This document contains no calculations or measurements, only machine-learned estimates of what each named method would give. Some random noise has been added.

Question: For a vacancy of Mo next to Pt on Mo's site in 2H-MoS2 (P63/mmc), what is the pairing energy (isolated defects minus complex) for neutral pair from neutral constituents in ML-estimated HSE? Answer: 0.96 eV.
For a complex of oxygen substituting for arsenic and boron substituting for aluminum in B3 aluminum arsenide, the binding energy (positive if they attract) (between neutral defects) at the ML-estimated HSE level of theory is 0.57 eV.
Result for a pair of adjacent defects in ML WSe₂ comprising O on the Se sublattice and F on the Se sublattice, ML-estimated HSE level, neutral-state binding energy: 0.7 eV.
The ML-estimated HSE result for the binding energy (positive if they attract) (between neutral defects) of As on Ca's site next to Cu on Ca's site in CaF2 (Fm-3m) is 6.0 eV.
This section concerns Pd on Ge's site next to interstitial Cl in rutile GeO2 (P42/mnm), whose pair binding energy for neutral pair from neutral constituents (positive means attraction) in ML-estimated HSE is 0.9 eV.
When interstitial Pd next to interstitial S in wurtzite AlN (P63mc) is treated with ML-estimated HSE, the association energy for neutral defects (positive = bound) is 3.7 eV.
When the Zn_{i}–F_{As} pair in zinc-blende GaAs (F-43m, no. 216) is treated with ML-estimated HSE, the binding energy of the complex (positive means attraction) for neutral defects is 2.0 eV.
ML-estimated HSE puts the association energy for neutral pair from neutral constituents (positive means attraction) for a complex of Ru at an interstitial site and P incorporated on the C sublattice (Ru_i–P_C) in 3C-carborundum at 0.7 eV.
At the ML-estimated HSE level, the pairing energy for neutral pair from neutral constituents (positive if bound) for a hydrogen–manganese defect pair (Hᵢ–Mnᵢ) in cassiterite (stannic oxide) is about 0.85 eV.
Modelling C at an interstitial site neighboring S at an interstitial site in hexagonal La2O3 with ML-estimated HSE, one finds that the pair binding energy for neutral defects (positive means attraction) is about 1.6 eV.
As for Bi on N's site next to interstitial O in wurtzite AlN (P63mc), the pairing energy (isolated defects minus complex) for neutral defects with ML-estimated HSE comes out at 2.1 eV.
